Machine-learning estimates, not calculations

## Ta-terminated ε-TaN-structured TaN(0001)–Co(0001) interface
ML-estimated r2SCAN+rVV10 results
remark: this method has passed no lab check, and failed one on pairs that react
work of separation: 5.69 J/m²

## Pm-3m TiRu(100) on F-43m ScNiBi(110)
ML-estimated r2SCAN+rVV10 results
remark: this method failed a lab check: work of separation
work of separation: 3.08 J/m²

## monoclinic TaS3(10-2)/cubic Co2MnSi(111) interface
ML-estimated r2SCAN+rVV10 results
work of separation: 2.25 J/m²

## Fm-3m Ni(100) on P6/mmm AlB2(0001)
ML-estimated r2SCAN+rVV10 results
work of separation: 5.22 J/m²

## orthorhombic TiSi(110)/hexagonal WC(11-20) interface
ML-estimated r2SCAN+rVV10 results
work of separation: 3.88 J/m²

## Cmcm NbB(010) on Pm-3m TbMg(110)
ML-estimated r2SCAN+rVV10 results
work of separation: 3 J/m²

## L12 HfIr3(110)/orthorhombic InS(100) interface
ML-estimated r2SCAN+rVV10 results
remark: this method failed a lab check: work of separation
work of separation: 2.39 J/m²

## orthorhombic FeAl3Si2(001)/monoclinic CuAl(001) interface
ML-estimated r2SCAN+rVV10 results
work of separation: 3.04 J/m²